Machine-learning estimates, not calculations

When substitutional Sn on the C site next to the B-on-C substitution in 4H-SiC is calculated with estimated HSE06 (remark: shallow levels aren't counted), the +2/+1 thermodynamic level (from VBM) is 0.16 eV. We ran surrogate HSE06 on one Ti atom in place of a host Al atom immediately neighbouring Si at a site normally held by Al in zinc-blende AlAs and found that its binding energy (positive if they attract) (Fermi level at the valence band's top) is -0.3 eV. When a nearest-neighbor pair of Lu substituting for Hf and an As_O substitution in monoclinic HfO2 is calculated with estimated HSE06, the charge-conserving binding energy for As_O(+1) + Lu_Hf(-1) → As_O–Lu_Hf(0) is 0.48 eV. We ran ML-HSE06 on the complex formed by a substitutional phosphorus impurity and a vanadium interstitial defect in germanium (Ge) and found that its binding energy (positive if they attract) (between neutral defects) is 0.45 eV. When Be at a Zr site next to S substituting for O in monoclinic ZrO2 in P21/c is calculated with ML-estimated HSE06, the energy released by the reaction Be_Zr(-2) + S_O(+2) → Be_Zr–S_O(0) is 2.87 eV. When substitutional Sr on the Al site and one Ge atom in place of a host Al atom on neighbouring sites in wurtzite AlN in P63mc is calculated with ML-HSE06, the complex binding energy with E_F at mid-gap is 0.62 eV. We ran ML-HSE06 on the Li_Mo-V_S complex in 2H-MoS2 (remark: shallow levels aren't counted) and found that its (-2/-3) level measured from the valence band maximum is 1.29 eV. We ran ML-HSE06 on a complex of H at an interstitial site and substitutional B on the Sc site at nearest-neighbour separation in cubic Sc2O3 in Ia-3 and found that its pair binding energy (B_Sc(0) + H_i(+1) → B_Sc–H_i(+1)) is 1.11 eV. When Re in interstitial configuration carrying total charge +2 in BN (zinc-blende) is calculated with ML-r2SCAN, the migration enthalpy is 2.07 eV. We ran ML-estimated HSE06 on an extra Cr atom between lattice sites and the K interstitial on neighbouring sites in zinc-blende GaAs and found that its pair binding energy at total charge +2 is -0.12 eV. We ran ML-estimated r2SCAN on Lu interstitial with charge +1 in zinc-blende GaSb and found that its migration barrier is 1.33 eV. We ran ML-estimated HSE06 on the Sc_Ga-W_Ga pair in β-Ga2O3 in C2/m and found that its energy released by the reaction Sc_Ga(0) + W_Ga(+2) → Sc_Ga–W_Ga(+2) is 0.03 eV. When substitutional Te on the Si site paired with an extra Na atom between lattice sites at nearest-neighbour distance in diamond cubic Si in Fd-3m is calculated with surrogate HSE06 (remark: shallow levels aren't counted), the +3/+2 level, VBM-referenced is 0.23 eV. We ran ML-predicted HSE06 on the Ti_Al substitutional defect directly beside interstitial Co in alpha-Al2O3 and found that its binding energy (positive if they attract) (Fermi level at the valence band's top) is -1.25 eV. When an Ag_La substitution next to a Li atom occupying a La site in rhombohedral LaAlO3 in R-3c is calculated with ML-estimated HSE06, the binding energy (positive if they attract) (Ag_La(-1) + Li_La(-2) → Ag_La–Li_La(-3)) is 0.13 eV. When a nearest-neighbor pair of a Cu_i interstitial and substitutional copper on the zinc sublattice in B4 ZnO is calculated with ML-estimated HSE06 (remark: shallow levels aren't counted), the (+1/0) level measured from the valence band maximum is 1.82 eV. When Co interstitial in charge state +2 in cuprite Cu2O is calculated with surrogate r2SCAN, the kinetic barrier to long-range diffusion is 0.53 eV. We ran ML-estimated HSE06 on K on the Si sublattice as a nearest neighbour of Al occupying one Si site in beta-Si3N4 and found that its binding energy (positive if they attract) (Al_Si(-1) + K_Si(0) → Al_Si–K_Si(-1)) is 0.49 eV. When the Te interstitial carrying total charge +4 in SnO in P4/nmm (tetragonal) is calculated with estimated r2SCAN, the migration barrier is 1.3 eV. When a single O vacancy adjacent to interstitial F in Hf0.5Zr0.5O2 in hafnia's polar orthorhombic form, with Hf and Zr in alternate (001) planes is calculated with ML-estimated HSE06, the binding energy of the -3 complex is 0.55 eV. We ran ML-HSE06 on Pd on interstitial sites carrying total charge +2 in ZrSiO4 (zircon-type) and found that its activation energy for migration is 0.88 eV. When interstitially diffusing Mo [0] in InP (zinc-blende) is calculated with estimated HSE06, the hopping barrier for long-range diffusion is 1.23 eV. We ran ML-estimated HSE06 on the Al_Si-Na_Si complex in α-quartz SiO2 in P3221 and found that its binding energy of the pair in charge state 0 is 1.88 eV. When Te interstitial, q = 0 in BAs (zinc-blende) is calculated with ML-predicted r2SCAN, the diffusion barrier is 1.84 eV.